{"compound": "TlAgCdSe2", "space_group": "Cmme", "method": "ML-r2SCAN", "r2SCAN gap without the coupling [eV]": 1.29}